Compound; Symmetry; Case; Theory; Tensile surface stress averaged over directions [N/m]
YAlRu; P4/nmm; (100) surface plane; ML-r²SCAN; 1.39
Pb2NbO2(SeO3)2F; P21; (001) surface; ML-r²SCAN; 0.16
HoAlB4; Pbam; (211) surface; ML-r²SCAN; 1.98
Mn3Mo2O8(SO3); P-1; (100) surface plane; ML-r²SCAN+U; 0.37
Ac6MgO8(SO4)2; C2; (10-1) surface plane; ML-r²SCAN; 0.79
Ga4As3Te; I-42m; (101) surface; ML-r²SCAN+rVV10; 1.70
Ca2Au2In; P-6m2; (10-11) surface plane; ML-r²SCAN; 0.46
Ba3Ni7C2; R-3m; (10-14) surface plane; ML-r²SCAN; 1.47
TiSi2O6; Pbcn; (010) surface plane; ML-r²SCAN; -0.50
Sr3YCrO6; R-3c; (12-32) surface plane; ML-r²SCAN+U; 0.24
CuWFe2; Fm-3m; (100) surface plane; ML-r²SCAN; 2.84
HfCo; Pm-3m; (110) surface plane; ML-r²SCAN; 2.82
Cu7Ni3Ag2Br15F5; Cmcm; (110) surface; ML-r²SCAN; 0.01
Be(OH)Cl; P63mc; (10-10) surface plane; ML-r²SCAN+rVV10; 0.17
SrAl2Si2; I4/mmm; (101) surface; ML-r²SCAN; 0.61
yttrium sesquisulfide (Y2S3); Fddd; (133) surface plane; ML-r²SCAN; 0.76
Sc6CoSb2; P-62m; (10-10) surface; ML-r²SCAN; 0.00
HfAg2; I4/mmm; (103) surface plane; ML-r²SCAN; 1.80
BiSr2O2(PO4); Cmcm; (010) surface plane; ML-r²SCAN; 0.26
CoB2S4; I-4; (001) surface plane; ML-r²SCAN; 0.98
LuAgO2; R-3m; (11-20) surface plane; ML-r²SCAN; 0.14
zinc diphosphide (ZnP2); C2/c; (11-1) surface plane; ML-r²SCAN; 0.03
SrIr2Si; Pnma; (301) surface; ML-r²SCAN; 1.60
AgCoS2; R-3m; (01-12) surface; ML-r²SCAN; 0.11